ML-r2SCAN with HSE06 band edges gives Sc5Sn3 in contact with ZnO(0001) (remark: this method failed a lab check) an electron barrier of -0.53 eV.
ML-r2SCAN with HSE06 band edges gives CoAl on diamond(110) (remark: this method failed a lab check) an electron barrier of 4.20 eV.
ML-r2SCAN with HSE06 band edges gives AuCu in contact with diamond(001) (remark: this method failed a lab check) an electron barrier of 4.42 eV.
ML-r2SCAN with HSE06 band edges predicts that TiCr2 in contact with GaN(0001) (remark: this method failed a lab check) has an electron barrier of 0.52 eV.
ML-r2SCAN with HSE06 band edges gives Cr3Ge in contact with AlGaAs2(110) (remark: this method failed a lab check) an electron barrier of 0.81 eV.
ML-r2SCAN with HSE06 band edges gives ScIr2 in contact with β-Ga2O3(001) (remark: this method failed a lab check) an electron barrier of 0.11 eV.
ML-r2SCAN with HSE06 band edges gives TaCr2 on ZnO(000-1) (remark: this method failed a lab check) an electron barrier of 0.27 eV.
ML-r2SCAN with HSE06 band edges gives RhGa on diamond(001) (remark: this method failed a lab check) an electron barrier of 4.59 eV.
ML-r2SCAN with HSE06 band edges gives NbPt2 in contact with AlGaN2(0001) (remark: this method failed a lab check) an electron barrier of 1.83 eV.
ML-r2SCAN with HSE06 band edges predicts that ErPt3 in contact with SiGe(001) (remark: this method failed a lab check; 4f levels left out) has an electron barrier of 0.73 eV.
ML-r2SCAN with HSE06 band edges gives TiIr in contact with H-terminated diamond(001) (remark: this method failed a lab check) an electron barrier of 4.59 eV.
ML-r2SCAN with HSE06 band edges gives RhSn2 in contact with CdTe(110) (remark: this method failed a lab check) an electron barrier of 0.28 eV.